Formula & Space group & Case & Functional & Remark & Result \\
\hline
amorphous silicon-carbon-hydrogen (29 at.% Si, 5 at.% C and 66 at.% H, 1.973 g/cm3) & - & - & ML-r²SCAN+rVV10 & a learned potential made the glass & formation energy per atom (E_form) 0.08 eV per atom \\
BeGaSiAs3 & I-42d & - & ML-HSE06 & - & formation energy per atom -0.33 eV per atom \\
Cr3Mo4 & C2/c & - & ML-r2SCAN & - & bulk elastic modulus 192 GPa \\
CuK3O2 & Pnnm & - & ML-r²SCAN+U & - & formation energy per atom -1.24 eV per atom \\
Y5Sn3 on GaAs(100) & - & - & ML-r²SCAN with HSE06 band edges & this method failed a lab check & electron injection barrier 0.33 eV \\
AuGaLaY & F-43m & - & ML-r2SCAN & - & formation energy per atom -0.73 eV per atom \\
Ag3Ti & P6_3/mmc & Ag–Ti antisite pair, charge: 0 & ML-r2SCAN & - & antisite pair formation energy (nearby sites) 0.53 eV \\
PtSbSe4 & C2/m & (10-1) surface & ML-r2SCAN & - & work function φ 5.24 eV \\
(011) C10H9N3 surface & P-1 & - & ML-r²SCAN+rVV10 & - & E_surf 0.11 J m-2 \\
HfNTa & P4/nmm & - & ML-PBEsol+SOC & - & resistivity ρ at 300 K 23.6 μΩ·cm \\
Al0.9375In0.0625As/ZnTe0.1875Se0.8125 interface, strained to GaP0.9375Sb0.0625 (001) & - & - & ML-HSE06+SOC & this method failed a lab check & valence band discontinuity ΔEv (positive if higher in In0.0625Al0.9375As) 0.15 eV \\
(100) AuLu surface & P4/mmm & - & ML-r2SCAN & - & work function φ 4.12 eV \\